ScCu on GaN(0001̄) by ML-r2SCAN with HSE06 band edges (remark: this method failed a lab check) => electron barrier 0.2 eV
Mg2Au on β-Ga2O3(010) by ML-r2SCAN with HSE06 band edges (remark: this method failed a lab check) => electron barrier 0.2 eV